crystal, symmetry, case, method, remark, result
CaLu2Th2Se5S4, P-1, -, ML-HSE06, -, electronic part of the relative permittivity (ε_el) 6.4
orthorhombic Sr3Sn2O7(100) on emplectite BiCuS2(001), -, -, ML-r2SCAN+rVV10 with HSE06 band edges, -, VBM of Sr3Sn2O7 relative to BiCuS2 -1.0 eV
amorphous Bi8Ge3Se89, -, -, ML-r2SCAN+rVV10, a learned potential made the glass, formation energy per atom 0.0 eV/atom
LiBa23Na8O32, P4/mmm, -, ML-r2SCAN0, -, estimated energy band gap 0.6 eV
NaAgCu2O4, P-1, -, ML-r2SCAN+U and HSE06, -, static dielectric constant ε_0 9
Ti2Mn2Re3Mo2C2, Pnma, -, ML-r2SCAN, -, formation energy per atom -0.3 eV/atom
MgZrAuIn, P4mm, -, ML-r2SCAN, -, formation energy per atom -0.5 eV/atom
Mg3Sc2Al4Si2SnC9, Cc, -, ML-r2SCAN, -, estimated energy band gap 1.4 eV
MnGaGe, P4/nmm, -, ML-PBEsol, -, room-temperature resistivity 53 μΩ cm
CdAu2F8, P21/c, -, ML-r2SCAN, -, CBM effective mass 2.3 mₑ
Na2Sb2SeS3, P212121, -, ML-HSE06, -, estimated energy band gap 2.0 eV
amorphous 90Al2O3-10Ta2O5 (mol%), -, -, ML-r2SCAN, a learned potential made the glass, zero-frequency dielectric constant 10
amorphous Zn44Si31B25 oxide, -, -, ML-r2SCAN+rVV10, a learned potential made the glass, density 3.5 g/cm3
tetragonal TiAl3(001)/trigonal HfS2(0001) interface, -, -, ML-r2SCAN+rVV10 with HSE06 band edges, this method failed a lab check, Φ_Bn 0.2 eV
"junction between InP0.0625As0.9375 and Ga0.5In0.5As, coherently strained to (001)-oriented InP", -, -, ML-HSE06 with spin–orbit coupling, this method failed a lab check, VBM of InAs0.9375P0.0625 relative to In0.5Ga0.5As 0.1 eV
CrP2/diamond(001) contact, -, -, ML-r2SCAN with HSE06 band edges, this method failed a lab check, Φ_Bn 4.0 eV
Na8Bi2Se, Pm, -, ML-r2SCAN, -, r2SCAN-calculated ε_inf 7.8
La2CoNiB2N2, P-4m2, -, ML-r2SCAN, -, shear modulus μ 81 GPa
In5Ge2, Cmmm, -, ML-r2SCAN, -, estimated energy band gap 0.0 eV
(0001)-oriented Rb2MgCd2Si2H12 surface, R-3m, -, ML-r2SCAN, -, valence band maximum below the vacuum level 4.5 eV
AgVO4, Imma, -, ML-r2SCAN+U+rVV10, -, bulk modulus 69 GPa
amorphous In22Mo18Te60, -, -, ML-r2SCAN+rVV10, a learned potential made the glass, formation energy per atom -0.2 eV/atom
C24H20O2Br8S16, P-1, (011) surface, ML-r2SCAN+rVV10, -, surface formation energy 0.1 J/m2
(11-21)-oriented NdU3O8 surface, P-3, -, ML-r2SCAN, -, surface formation energy 1.0 J/m2
P, Fd-3m, substitutional Al dopant (Al_{P}), ML-HSE06, further charges may be stable, (−1/0) thermodynamic transition level above the valence band edge 0.5 eV
Na2WS4, I-42m, H in an interstitial position (H_{i}), ML-HSE06, further charges may be stable, (−1/0) thermodynamic transition level above the valence band edge 2.3 eV
Mg6AlO8, Fm-3m, -, ML-r2SCAN+rVV10, -, formation energy per atom -2.9 eV/atom
Ra4CaO5, P-4n2, -, ML-HSE06, -, estimated energy band gap 3.0 eV
amorphous Si41C59 (ρ = 2.469 g/cm³), -, -, ML-r2SCAN, a learned potential made the glass, zero-frequency dielectric constant 12
(100)-oriented PaNpO6 surface, I4/mmm, -, ML-r2SCAN, -, surface formation energy 0.5 J/m2
"junction between GaP0.25As0.75 and GaSb0.3125As0.6875, coherently strained to (001)-oriented GaAs", -, -, ML-HSE06 with spin–orbit coupling, this method failed a lab check, VBM of GaAs0.75P0.25 relative to GaAs0.6875Sb0.3125 -0.5 eV
Bi4CdS7, P-3m1, native Cd interstitial (Cd_{i}), ML-HSE06, further charges may be stable, (0/+1) thermodynamic transition level above the valence band edge 1.4 eV